Formula; Space group; Theory; Remark; Result
a-SiO2/a-HfO2 heterostructure with a ternary oxide interlayer of 75 cation% Ra and 25 cation% Ga; -; ML-r2SCAN; "a learned potential made the glass; this method failed a lab check; the HfO2 is largely crystalline"; ΔVth -0.90 V
BaZn2; C2/m; ML-r2SCAN; -; bare plasma frequency ωpl 3.2 eV